These calculated values have been blurred a little, so none is exact

{"compound": "monoclinic zirconium oxide", "space_group": "P21/c, monoclinic", "system": "La(Zr)-Mg(Zr) pair", "method": "approximate DFT-HSE06", "remark": "the host may rearrange around La_Zr–Mg_Zr(0); the host may rearrange around La_Zr–Mg_Zr(-1)", "acceptor level (−1/0) below Ec [eV]": 3.98}
{"compound": "aluminium nitride", "system": "Y(Al)-Zn(Al) pair", "method": "approximate DFT-HSE06", "acceptor level (−1/0) below Ec [eV]": 5.12}
{"compound": "4H-carborundum", "system": "Cl(C)-Ti(Si) pair", "method": "approximate DFT-HSE06", "acceptor level (−1/0) below Ec [eV]": -0.36}
{"compound": "diamond cubic Si", "space_group": "Fd-3m", "system": "S on Si's site", "method": "approximate DFT-HSE06", "double donor level (+1/+2) below Ec [eV]": 0.8}